Within ML-r2SCAN, Fe2Ir10La16Ni3 (I-4, no. 82) is found to have an E_form (SOC) of -0.54 eV/atom.
Within ML-r2SCAN, ClMg5O12V3 (P63/m, no. 176) is found to have a bulk modulus of 95 GPa.
Within ML-r2SCAN+rVV10 with HSE06 band edges, Pa-3 PdAs2(110) on Pn-3m SiC2N4(110) (remark: this method failed a lab check) is found to have a Schottky barrier Φp of 2.36 eV.
CaCl6In2 (P-3m1, no. 164) was studied in ML-r2SCAN+rVV10 shifted to the HSE06 gap, where its refractive index at 589 nm (E ⊥ c) equals 1.90.
TmZr4VPd18 (C2/m) was studied in ML-r2SCAN, where its vl equals 4.97 km/s.
Mg4IrSnC2 (P63/m) was studied in ML-r2SCAN, where its elastic stiffness constant C12 equals 61 GPa.
PaI3 (C2/m) was studied in ML-r2SCAN+rVV10, where its estimated minimum direct band gap equals 0.32 eV.
Within ML-r2SCAN+rVV10 with HSE06 band edges, a S-site vacancy (VS) in GaS (P21/m, no. 11) (in the growth that favours it most) (remark: further charges may be stable) is found to have an E_f(q = -1, EF = E_VBM) of 3.26 eV.